# Approximate values from a learned model

1. α-hafnium tungstate, Nb at the Hf position (Nb_Hf): ML-HSE06 hybrid DFT (remark: further charges may be stable) trap level E_t − E_v (0/+) 3.66 eV
2. AgInTe2 (I-42d), interstitial Te: ML-r²SCAN+rVV10 with HSE06 band edges (remark: further charges may be stable) trap level E_t − E_v (0/+) 0.17 eV